At the ML-DFT-r2SCAN level, Ga0.43Nb0.42Si0.15O1.995 glass (remark: a learned potential made the glass) shows a static relative permittivity εr of 12.4.